formula; space group; method; remark; r2SCAN gap with the coupling [eV]
Rb3La3ZrSe8; R-3m; ML-r2SCAN with spin–orbit coupling; -; 1.92
BaNa5H7; Cmcm; ML-r2SCAN with spin–orbit coupling; -; 3.42
Cr3Na3SiS8; P2; ML-r2SCAN with spin–orbit coupling; -; 1.78
C12H14AsBr5Mo2; P21; ML-r2SCAN with spin–orbit coupling; -; 1.59
ErK3Cl6; R-3; ML-r2SCAN with spin–orbit coupling; 4f levels left out; 5.98
BaAgAsO4; Imma; ML-r2SCAN with spin–orbit coupling; -; 2.12
C28H32ClCuN8S4; I-4; ML-r2SCAN with spin–orbit coupling; -; 2.61
Bi2Ga4S9; P21/m; ML-r2SCAN with spin–orbit coupling; -; 2.01
Fr2Rb3TlF6; C2/m; ML-r2SCAN with spin–orbit coupling; -; 4.36
Nd2Ti2O7; Fd-3m; ML-r2SCAN with spin–orbit coupling; 4f levels left out; 3.25
La8SnHf4O20; Pm; ML-r2SCAN with spin–orbit coupling; -; 1.42
Ca3BiSb; Pmmn; ML-r2SCAN with spin–orbit coupling; -; 0.60